Estimates, from a fitted model

Columns: ML-estimated c-axis length [Å]; ML-estimated Debye temperature [K]; ML-estimated bulk modulus [GPa]; ML-estimated H_V [GPa]
CeRu2Si0.8As1.2 [I4/mmm], 10.6 299 124 6.8
TaY [P4/mmm, tetragonal], 6.5 219 84 1.53
SrTiTeO6 [P312, trigonal], 5.2 417 95 4.90
CsCrS2O8 [P-3, trigonal], 11.3 330 31.0 4.72
Lu3Ga2SiRh3 [P-62m], 4.88 254 126 7.4
NaAg4S4 [P-3m1, trigonal], 10.1 177 42.5 0.67
Tl7Zr6F31 [R-3, rhombohedral], 9.8 196 27.0 1.86
EuBrSb [P6_3/mmc, hexagonal], 9.6 168 25.9 1.44
Ni4RhY [P6/mmm], 4.08 394 163 5.4
BaCo0.77Pd0.23Se2 [P4/nmm, tetragonal], 10.1 202 41.0 2.14
CeB2Ir2Nb [I4/mmm, tetragonal], 6.1 332 211 12.1
Sr4NbIr3O12 [R-3m, rhombohedral], 17.2 341 158 9.0
YbGe2Au2 [I4/mmm, tetragonal], 10.5 180 93 2.72
YGe2 [P6/mmm, hexagonal], 5.8 262 78 2.98
YbAsAu [P6_3/mmc, hexagonal], 8.8 196 81 3.02
Mg2FeCu2Ge2Se2 [I4/mmm, tetragonal], 11.6 288 74 3.72
Na2Zn3SiAs4 [I4/mmm, tetragonal], 11.6 260 45.9 3.46
Re3Ni5C8 [P4/mbm, tetragonal], 4.51 493 270 14.9
YAlZnP2 [P-3m1, trigonal], 13.7 386 74 5.6
CeSc0.88Sb0.8O0.2 [I4/mmm, tetragonal], 12.6 226 65 3.85
MgTiFe2S6 [R-3, rhombohedral], 15.5 367 67 3.25
EuCo4Au8 [I4/mmm, tetragonal], 7.6 196 140 3.06
Ba6K2V2Ru2Zr17 [P63/mmc], 10.2 187 45.3 2.42
PdBr3 [R-3, rhombohedral], 14.7 145 19.8 1.16
Y0.74Lu0.26MnO3 [P63cm], 11.9 494 164 13.6
Mn3PN [P4/mmm, tetragonal], 6.4 472 139 8.7
CdLa2ZnS5 [I4/mcm, tetragonal], 13.3 273 66 3.08
ZnSi2Ni [P-3m1, trigonal], 7.9 435 125 6.9
Hf2AuC [P6_3/mmc, hexagonal], 12.5 282 188 5.9
Cu2Zn0.47Mg0.53SnS4 [I-4], 11.2 302 70 2.97
KMg(NO2)3 [R3, rhombohedral], 9.8 337 33.2 1.42
Yb0.9Co0.1S2 [P6_3/mmc, hexagonal], 9.0 263 71 3.57